Zn0.125Cd0.125Mg0.75S0.75Se0.25/GaSb interface (substrate: GaAs(001))
functional: ML-HSE06+SOC
remark: this method failed a lab check
conduction band step from the first layer to the second layer: -0.1 eV

MgSSe (Se content 56.25%)/In0.5Al0.1875Ga0.3125P interface (substrate: GaAs(001))
functional: ML-HSE06+SOC
remark: this method failed a lab check
conduction band step from the first layer to the second layer: -0.2 eV

GaAsSb (Sb content 50%)/ZnMgS (Zn content 43.75%) interface (substrate: In0.875Al0.125As(001))
functional: ML-HSE06+SOC
remark: this method failed a lab check
conduction band step from the first layer to the second layer: 0.4 eV

InGaAs (In content 87.5%)/Hg0.6875Zn0.3125Se0.0625Te0.9375 interface (substrate: GaSb(001))
functional: ML-HSE06+SOC
remark: this method failed a lab check
conduction band step from the first layer to the second layer: 0.3 eV

In0.5Ga0.5As/In0.5625Al0.4375As0.5625P0.4375 on InP(001)
functional: ML-HSE06+SOC
remark: this method failed a lab check
conduction band step from the first layer to the second layer: 0.6 eV

InGaSb (In content 43.75%)/InSb interface (substrate: In0.375Al0.625Sb(001))
functional: ML-HSE06+SOC
remark: this method failed a lab check
conduction band step from the first layer to the second layer: 0.0 eV

Al0.1875Ga0.8125As0.9375Sb0.0625/Ge interface (substrate: Si0.75Ge0.25(110))
functional: ML-HSE06+SOC
remark: this method failed a lab check
conduction band step from the first layer to the second layer: -0.1 eV

InGaSb (In content 50%)/CdMgSe (Cd content 12.5%) interface (substrate: GaSb(001))
functional: ML-HSE06+SOC
remark: this method failed a lab check
conduction band step from the first layer to the second layer: 0.3 eV

InGaP (In content 25%)/AlAsSb (Sb content 37.5%) interface (substrate: GaAs(110))
functional: ML-HSE06+SOC
remark: this method failed a lab check
conduction band step from the first layer to the second layer: -0.3 eV

HgCdSe (Hg content 12.5%)/HgZnTe (Hg content 50%) interface (substrate: ZnTe(110))
functional: ML-HSE06+SOC
remark: this method failed a lab check
conduction band step from the first layer to the second layer: 0.6 eV

AlAsSb (Sb content 12.5%)/Zn0.6875Cd0.3125S0.125Se0.625Te0.25 interface (substrate: InP0.8125Sb0.1875(001))
functional: ML-HSE06+SOC
remark: this method failed a lab check
conduction band step from the first layer to the second layer: -0.3 eV

InAsP (P content 43.75%)/Al0.0625Ga0.9375P0.875Sb0.125 interface (substrate: GaAs(001))
functional: ML-HSE06+SOC
remark: this method failed a lab check
conduction band step from the first layer to the second layer: 0.5 eV